Rough figures, taken from calculations and perturbed at random

- corundum (aluminium oxide), hafnium incorporated on the aluminum sublattice complexed with silicon incorporated on the aluminum sublattice: approximate HSE binding energy (positive if they attract) (Fermi level at mid-gap) -0.88 eV
- monoclinic zirconium oxide (space group P2$_{1}$/c), calcium incorporated on the zirconium sublattice complexed with nitrogen incorporated on the oxygen sublattice: approximate HSE (remark: the host may rearrange around Ca_Zr(0); the host may rearrange around N_O(+3)) binding energy (positive if they attract) (Ca_Zr(0) + N_O(+3) → Ca_Zr–N_O(+3)) 3.27 eV
- germanium (Ge), substitutional silicon dopant complexed with a germanium vacancy: approximate HSE transition level above valence band (-2/-3) 0.01 eV
- lanthanum aluminum oxide (LaAlO$_{3}$) (space group R$\bar{3}$c), gold hopping between interstitial positions, rhombohedral, triply positive: approximate HSE migration barrier (in all three dimensions) 3.13 eV
- c-boron nitride, oxygen incorporated on the nitrogen sublattice complexed with sulfur incorporated on the nitrogen sublattice: approximate HSE transition level above valence band (+2/0) 4.12 eV
- silicon carbide (SiC) (space group F$\bar{4}$3m), iron hopping between interstitial positions, 3C, net charge 0, unpaired electrons: 2: approximate HSE migration barrier (in all three dimensions) 2.62 eV
- hafnium dioxide (HfO$_{2}$) (space group P2$_{1}$/c), nickel hopping between interstitial positions, monoclinic, doubly positive: approximate r²SCAN (remark: At the highest saddle the closed shell isn't the lowest electronic state; If the spin changes on the way, to 2 unpaired electrons, the barrier in r2SCAN could be as low as 3.27 eV; If the spin changes on the way, to 2 unpaired electrons, the barrier in HSE06 could be as low as 3.10 eV) migration barrier (within the (1 0 0) plane) 3.53 eV
- HZO (HfZrO$_{4}$) (space group Pc), silicon incorporated on the hafnium sublattice complexed with a vacant zirconium site, ordered alloy structure: approximate HSE (remark: Si_Hf–v_Zr(0) can rearrange into a lower defect; the host may rearrange around Si_Hf–v_Zr(0); Si_Hf–v_Zr can rearrange into a lower defect; v_Zr(0) can rearrange into a lower defect; the host may rearrange around v_Zr(0); v_Zr can rearrange into a lower defect) binding energy (positive if they attract) (Si_Hf(0) + v_Zr(0) → Si_Hf–v_Zr(0)) 1.04 eV